Values estimated by a neural network for known or invented materials.

[ML-r2SCAN and HSE06] ZnAu2(CN)4 (space group C2/c): electronic permittivity = 3.09
[ML-r2SCAN+D4] NiC (space group Cmcm), (021) surface: work function = 5.02 eV
[ML-r2SCAN meta-GGA] AlSr2 (space group #62): bulk modulus = 21.3 GPa
[ML-r2SCAN meta-GGA] B4CeCo (space group #139): formation energy = -0.59 eV/atom
[ML-r2SCAN meta-GGA] crystalline Be3Hf/HfO2 (remark: a learned potential made the glass; this method failed a lab check): effective work function = 3.65 eV
[ML-r2SCAN meta-GGA] In2S3Th (space group #11), (100) facet: ionization energy = 5.02 eV
[ML-HSE06+SOC] interface of GaSb0.375As0.625 with Ga0.5Al0.5As, (001) orientation, at the in-plane lattice constant of InP (remark: this method failed a lab check): electron barrier from the first layer into the second = 0.34 eV
[ML-r2SCAN meta-GGA] amorphous As72Sc28 oxynitride with 37% N (remark: a learned potential made the glass): predicted gap with tail states = 2.59 eV